Estimates, from a fitted model

For each compound: ML-estimated enthalpy of formation [eV atom⁻¹]; ML-estimated thermal conductivity [W/(m K)]; ML-estimated atomic volume Ω [Å³]; ML-estimated Debye temperature Θ_D [K]; ML-estimated highest zone-centre phonon frequency [cm⁻¹]
GaCl (gallium monochloride) [No. 141]: -0.91 1.30 25.4 196 170
PdMn2O4: -1.63 4.92 10.89 430 660
KSiON [No. 15]: -1.96 4.48 13.89 518 1100
NdV0.7P0.3O4 [I41/amd]: -3.21 5.1 13.86 409 970
MgAs: -0.59 2.34 21.7 323 300
Sn4Se9: -0.40 5.1 25.9 181 250
TmNO4 [No. 141]: -1.77 4.12 11.68 373 1400
NiI (nickel monoiodide): -0.23 13.2 23.9 161 240
SbTl3Se3: -0.35 0.318 29.5 107 200
Na9La2O6: -1.87 9.8 16.46 375 380
Ti3K3Te11: -0.77 1.32 32.0 159 270
Ag5I: -0.10 34.2 21.1 167 150
SrEr3H11: -0.62 3.16 10.38 430 1500
V1.94P0.06O5: -2.32 3.64 12.76 455 1000
Mg2GeS4 [No. 148]: -1.18 2.12 20.6 371 440
K2TiO3: -2.69 2.32 16.61 368 790
MgSr2H6O6: -1.97 3.80 9.98 427 3900
Pr4Eu2Mn3Sb6S20: -1.25 0.79 23.0 247 350
PbAu3 [No. 221]: -0.03 35.8 19.20 125 130
CuGa2Si [No. 63]: -0.07 51 15.92 345 320
EuSCl: -2.35 1.94 23.4 245 300
CuAsF7: -2.09 2.41 13.88 223 800
FeTeCl: -0.60 2.19 23.3 203 310
MoNbN [No. 129]: -0.83 60 12.32 558 580
InMnBr7: -0.92 0.82 31.6 128 260
AlSCl: -1.59 3.09 22.9 268 540
Na2H2SeO5: -1.38 1.51 12.36 336 2200
Pd7In: -0.24 46.9 15.25 263 210
Zn2O3: -1.26 6.6 10.66 451 730
Pr3GaO6: -3.38 2.52 15.12 385 640
PH4O4Cl: -1.42 1.53 11.59 319 3400
Ni2PHO5: -1.79 4.52 10.02 521 2500